Output of a DFT surrogate for known or invented materials.

At the ML-DFT-r2SCAN level, a-ZrO₂ with a crystalline WMo metal gate (remark: a learned potential made the glass; this method failed a lab check) shows an effective work function (EWF) of 3.98 eV.
At the ML-DFT-r2SCAN level, a-ZrO₂ with a Ga₃Al metal gate (remark: a learned potential made the glass; this method failed a lab check) shows an effective work function (EWF) of 3.81 eV.
At the ML-DFT-r2SCAN level, a-ZrO₂ with a crystalline tungsten mononitride metal gate, with 4.5 interfacial O atoms per nm² (remark: a learned potential made the glass; this method failed a lab check) shows an effective work function (EWF) of 4.56 eV.
According to ML-DFT-r2SCAN, a-HfO₂ with a Be₃Ru metal gate, with 4.5 interfacial O atoms per nm² (remark: a learned potential made the glass; this method failed a lab check) has an effective work function (EWF) of 3.77 eV.